- amorphous Y0.9Hf0.1O1.13N0.28 on 4H-SiC: ML-r2SCAN with hybrid band edges (remark: a learned potential made the glass; this method failed a lab check) conduction band offset (Y0.9Hf0.1O1.13N0.28 relative to 4H-SiC) -0.14 eV
- a-SiO1.71N0.19/single-layer MoTe2 interface: ML-r2SCAN with hybrid band edges (remark: a learned potential made the glass; this method failed a lab check) conduction band offset (Si1O1.71N0.19 relative to MoTe2) 2.32 eV
- a-Y0.8Ge0.2O1.6/single-layer WSe2 interface: ML-r2SCAN with hybrid band edges (remark: a learned potential made the glass; this method failed a lab check) conduction band offset (Y0.8Ge0.2O1.6 relative to WSe2) 2.30 eV
- amorphous Sm1O1.71Mg0.19 on SiGe3: ML-r2SCAN with hybrid band edges (remark: a learned potential made the glass; this method failed a lab check; 4f levels left out) conduction band offset (Sm1O1.71Mg0.19 relative to SiGe3) 2.19 eV
- amorphous Hf0.8Zr0.2O2 on Ge: ML-r2SCAN with hybrid band edges (remark: a learned potential made the glass; this method failed a lab check) conduction band offset (Hf0.8Zr0.2O2 relative to Ge) 2.57 eV
- a-Lu0.8Ir0.2O1.6/Si interface: ML-r2SCAN with hybrid band edges (remark: a learned potential made the glass; this method failed a lab check) conduction band offset (Lu0.8Ir0.2O1.6 relative to Si) 1.23 eV
- a-YO1.29N0.14/single-layer MoS2 interface: ML-r2SCAN with hybrid band edges (remark: a learned potential made the glass; this method failed a lab check) conduction band offset (Y1O1.29N0.14 relative to MoS2) 3.05 eV
- a-Ca0.6Zr0.4O1.02N0.25/3C-SiC interface: ML-r2SCAN with hybrid band edges (remark: a learned potential made the glass; this method failed a lab check) conduction band offset (Ca0.6Zr0.4O1.02N0.25 relative to 3C-SiC) 2.01 eV
- amorphous GaTaO4 on monolayer WSe2: ML-r2SCAN with hybrid band edges (remark: a learned potential made the glass; this method failed a lab check) conduction band offset (GaTaO4 relative to WSe2) 0.55 eV
- a-Y0.9Ca0.1O1.45/4H-SiC interface: ML-r2SCAN with hybrid band edges (remark: a learned potential made the glass; this method failed a lab check) conduction band offset (Y0.9Ca0.1O1.45 relative to 4H-SiC) -0.21 eV
- a-HfMgO3/GaP interface: ML-r2SCAN with hybrid band edges (remark: a learned potential made the glass; this method failed a lab check) conduction band offset (HfMgO3 relative to GaP) 1.53 eV
- amorphous Al2Ti2O7 on monolayer WS2: ML-r2SCAN with hybrid band edges (remark: a learned potential made the glass; this method failed a lab check) conduction band offset (Al2Ti2O7 relative to WS2) 0.58 eV
- a-Be2Y2O5/GaN interface: ML-r2SCAN with hybrid band edges (remark: a learned potential made the glass; this method failed a lab check) conduction band offset (Be2Y2O5 relative to GaN) 1.93 eV
- a-NbO1.82As0.45/single-layer MoSe2 interface: ML-r2SCAN with hybrid band edges (remark: a learned potential made the glass; this method failed a lab check) conduction band offset (Nb1O1.82As0.45 relative to MoSe2) 0.14 eV
- a-Zr0.9Si0.1O2/Ga2AsP interface: ML-r2SCAN with hybrid band edges (remark: a learned potential made the glass; this method failed a lab check) conduction band offset (Zr0.9Si0.1O2 relative to Ga2AsP) 1.24 eV
- a-Sc0.7Nd0.3O1.5/SiGe interface: ML-r2SCAN with hybrid band edges (remark: a learned potential made the glass; this method failed a lab check; 4f levels left out) conduction band offset (Sc0.7Nd0.3O1.5 relative to SiGe) 2.14 eV
- a-In0.8Ta0.2O1.7/InP interface: ML-r2SCAN with hybrid band edges (remark: a learned potential made the glass; this method failed a lab check) conduction band offset (In0.8Ta0.2O1.7 relative to InP) 0.04 eV
- a-Zn0.7Si0.3O1.3/4H-SiC interface: ML-r2SCAN with hybrid band edges (remark: a learned potential made the glass; this method failed a lab check) conduction band offset (Zn0.7Si0.3O1.3 relative to 4H-SiC) -0.49 eV
- a-BScO3/GaN interface: ML-r2SCAN with hybrid band edges (remark: a learned potential made the glass; this method failed a lab check) conduction band offset (BScO3 relative to GaN) 2.92 eV
- a-Lu2O3/Ga2AsP interface: ML-r2SCAN with hybrid band edges (remark: a learned potential made the glass; this method failed a lab check) conduction band offset (Lu2O3 relative to Ga2AsP) 1.38 eV
- a-Sm2Si2O7/4H-SiC interface: ML-r2SCAN with hybrid band edges (remark: a learned potential made the glass; this method failed a lab check; 4f levels left out) conduction band offset (Sm2Si2O7 relative to 4H-SiC) 1.56 eV
- a-La0.6Sc0.4O1.5/GaN interface: ML-r2SCAN with hybrid band edges (remark: a learned potential made the glass; this method failed a lab check) conduction band offset (La0.6Sc0.4O1.5 relative to GaN) 1.73 eV
- a-Zn0.6Nd0.4O0.87N0.22/Ge interface: ML-r2SCAN with hybrid band edges (remark: a learned potential made the glass; this method failed a lab check; 4f levels left out) conduction band offset (Zn0.6Nd0.4O0.87N0.22 relative to Ge) 1.13 eV
- a-La0.8In0.2O1.5/single-layer MoS2 interface: ML-r2SCAN with hybrid band edges (remark: a learned potential made the glass; this method failed a lab check) conduction band offset (La0.8In0.2O1.5 relative to MoS2) 3.15 eV
- a-Al0.7Hf0.3O1.41N0.16/4H-SiC interface: ML-r2SCAN with hybrid band edges (remark: a learned potential made the glass; this method failed a lab check) conduction band offset (Al0.7Hf0.3O1.41N0.16 relative to 4H-SiC) 0.95 eV
- a-Ta0.7Al0.3O2.2/single-layer MoTe2 interface: ML-r2SCAN with hybrid band edges (remark: a learned potential made the glass; this method failed a lab check) conduction band offset (Ta0.7Al0.3O2.2 relative to MoTe2) 0.72 eV
- a-DyLaO3/single-layer WSe2 interface: ML-r2SCAN with hybrid band edges (remark: a learned potential made the glass; this method failed a lab check; 4f levels left out) conduction band offset (DyLaO3 relative to WSe2) 2.91 eV
- amorphous SrO on Ge: ML-r2SCAN with hybrid band edges (remark: a learned potential made the glass; this method failed a lab check) conduction band offset (SrO relative to Ge) 1.66 eV
- a-Zr0.8Dy0.2O1.9/Ge interface: ML-r2SCAN with hybrid band edges (remark: a learned potential made the glass; this method failed a lab check; 4f levels left out) conduction band offset (Zr0.8Dy0.2O1.9 relative to Ge) 2.27 eV
- a-Si0.7La0.3O1.85/Si interface: ML-r2SCAN with hybrid band edges (remark: a learned potential made the glass; this method failed a lab check) conduction band offset (Si0.7La0.3O1.85 relative to Si) 2.53 eV
- a-Si0.8Ge0.2O1.71N0.19/Ge interface: ML-r2SCAN with hybrid band edges (remark: a learned potential made the glass; this method failed a lab check) conduction band offset (Si0.8Ge0.2O1.71N0.19 relative to Ge) 3.42 eV
- a-Sn0.6Pr0.4O1.8/4H-SiC interface: ML-r2SCAN with hybrid band edges (remark: a learned potential made the glass; this method failed a lab check; 4f levels left out) conduction band offset (Sn0.6Pr0.4O1.8 relative to 4H-SiC) -1.27 eV